Estimates for ideal, clean interfaces

| Crystal | Method | Remark | Work of separation [J/m²] |
|---|---|---|---|
| tetragonal YSi2(001) covered by rhombohedral Ni3Se2(10-11) | surrogate r2SCAN+rVV10 | - | 1.3 |
| C15 MgCu2(111) covered by hexagonal Ta2GaC(0001) | surrogate r2SCAN+rVV10 | - | 4.1 |
| spinel Mg2GeO4(110) covered by hexagonal MoC(10-10) | surrogate r2SCAN+rVV10 | this method failed a lab check: work of separation | 1.33 |
| trigonal CdAs2O6(10-10) covered by rhombohedral SrZrN2(10-14) | surrogate r2SCAN+rVV10 | - | 1.68 |
| tetragonal KAlF4(102) covered by bcc Nb(110) | surrogate r2SCAN+rVV10 | this method failed a lab check: work of separation | 0.41 |
| orthorhombic Ru5Si3(100) covered by fcc Pd(100) | surrogate r2SCAN+rVV10 | - | 4.12 |
| trigonal NiTe2(0001) covered by tetragonal Ni2B(101) | surrogate r2SCAN+rVV10 | - | 1.97 |
| Pnma Co2Si(001) on P213 RuGe(100) | surrogate r2SCAN+rVV10 | this method failed a lab check: work of separation | 3.68 |